* Ba2CdCu4IrO10 (P1, no. 1): ML-r²SCAN+U (remark: without LO-TO splitting) maximum zone-center phonon frequency (no LO-TO splitting) 689 1/cm
* UWO5 (Pcca, no. 54): ML-r²SCAN+U (remark: without LO-TO splitting) maximum zone-center phonon frequency (no LO-TO splitting) 887 1/cm
* YbSi2 (P63/mmc): ML-DFT (r2SCAN) (remark: without LO-TO splitting) maximum zone-center phonon frequency (no LO-TO splitting) 459 1/cm
* HfNb2O5 (I-4m2, no. 119): ML-r²SCAN+rVV10 (remark: without LO-TO splitting) maximum zone-center phonon frequency (no LO-TO splitting) 729 1/cm